Estimates from a network trained on simulations for known or invented materials (not first-principles results):

ML-r2SCAN+rVV10 with HSE06 band edges run on ZnInAsTe (space group R3m), N on Te's site, in the growth that favours it most (remark: further charges may be stable) finished: formation energy ΔEf with the Fermi level at the center of the bandgap = 1.98 eV
ML-r2SCAN+rVV10 with HSE06 band edges run on Sb4SeS3O2 (space group P-1, no. 2), vacancy on the selenium sublattice, growth conditions giving the lowest defect formation energy (remark: further charges may be stable) finished: formation energy ΔEf with the Fermi level at the center of the bandgap = 0.83 eV
an ML model of the study of a defect (r2SCAN, against HSE06's band edges, with one trapped carrier's self-interaction removed) run on ordered NaTa0.25Nb0.75O3 (space group R3, no. 146), tungsten atom occupying a niobium lattice site (remark: further charges may be stable) finished: energy of formation of the defect with the Fermi energy at the gap centre, in the growth limit that favours it = -1.71 eV
an ML model of the study of a defect (r2SCAN, against HSE06's band edges) run on Al3Cd3In2P3Se6 (space group C2, no. 5), vanadium atom occupying an aluminum lattice site (remark: further charges may be stable) finished: energy of formation of the defect with the Fermi energy at the gap centre, in the growth limit that favours it = 1.09 eV
an ML model of the study of a defect (r2SCAN, against HSE06's band edges) run on Fe2Hf2O7 (space group C2/c, no. 15), interstitial hydrogen atom (remark: further charges may be stable) finished: energy of formation of the defect with the Fermi energy at the gap centre, in the growth limit that favours it = 0.36 eV
ML-r2SCAN+rVV10 with HSE06 band edges run on K4CaP14 (space group P1, no. 1), antisite phosphorus on the calcium sublattice, growth conditions giving the lowest defect formation energy (remark: further charges may be stable) finished: formation energy ΔEf with the Fermi level at the center of the bandgap = 1.44 eV
an ML model of the study of a defect (r2SCAN+rVV10, against HSE06's band edges) run on Ag2CdSnSe2S2 (space group C2, no. 5), interstitial copper atom (remark: further charges may be stable) finished: energy of formation of the defect with the Fermi energy at the gap centre, in the growth limit that favours it = 0.80 eV
an ML model of the study of a defect (r2SCAN+rVV10, against HSE06's band edges) run on ordered InAs0.5P0.5 (space group P-4m2, no. 115), interstitial aluminum atom (remark: further charges may be stable) finished: energy of formation of the defect with the Fermi energy at the gap centre, in the growth limit that favours it = 2.22 eV